Surrogate-model predictions

gallium(III) nitride (GaN), C at the Ga position adjacent to an interstitial O atom (C_Ga–Oᵢ)
functional: ML-estimated HSE06
binding energy (positive if they attract) (between neutral defects): 2.24 eV

β-gallia (space group C2/m), In at the Ga position adjacent to Zn at the Ga position (In_Ga–Zn_Ga)
functional: estimated HSE06
binding energy (positive if they attract) (In_Ga(0) + Zn_Ga(-1) → In_Ga–Zn_Ga(-1)): 0.02 eV

m-hafnium dioxide, Cu at the Hf position adjacent to Ta at the Hf position (Cu_Hf–Ta_Hf)
functional: surrogate HSE06
binding energy (positive if they attract) (between neutral defects): 4.06 eV

zircon-type hafnium orthosilicate, Mg at the Hf position adjacent to an interstitial Na atom (Mg_Hf–Naᵢ)
functional: ML-HSE06
remark: shallow levels aren't counted
transition level below conduction band (-1/-3): 0.07 eV